Surrogate-model predictions for materials that may not exist:

Cu2SiY2 [P4/mbm] by ML-r2SCAN → interband ε2 (1 eV) 30.2
Fe7K2S21Sr6Y3 [C2] by ML-r2SCAN → largest harvesting figure 0.46 GPa
Mg4Sc6Si2H6Pt3 [Pmm2] by ML-r2SCAN → Young's modulus 140 GPa
K2Rb7Cd2IBr12 [P21] by ML-r2SCAN+rVV10 → volume 38.1 Å³/atom
Ca6Ni12RhTi14 [Cmmm] by ML-r2SCAN → interband ε2 (2 eV) 17.0
Ru5W3 [P4/mmm] by ML-r2SCAN → mean interband ε2 from 800 to 2500 nm 59.3
Ti16N8SeAs7 [P1] by ML-r2SCAN → density 5.81 g/cm³
Sr2Ag3AuSi4 [P-4m2] by ML-r2SCAN → interband ε2 (5 eV) 6.13
AlNb14Ti [Cmmm] by ML-r2SCAN → plasmonic quality −ε1/ε2 at 633 nm 0.46
Al3BaPt4 [P1] by ML-r2SCAN → elastic constant (C13) 81 GPa
Nd3Y3Mg23 [R3m] by ML-r2SCAN → bulk over shear modulus 1.56
CoLi2S4Sn [Pc] by ML-r2SCAN → vibrational free energy (50 K) 44.2 meV/atom
LaKAsF [P4/nmm] by ML-r2SCAN+SOC → r2SCAN gap with the coupling 1.14 eV
AsK2S [P21/m] by ML-r2SCAN+SOC → conduction spin splitting 0.0 meV
Sc2Si2Ti [P4/mbm] by ML-r2SCAN → reflectance (450 nm) 45.3 %
Al4Ga2Mg5 [C2/m] by ML-r2SCAN → resistivity times mean free path 12.1 ×10⁻¹⁶ Ω m²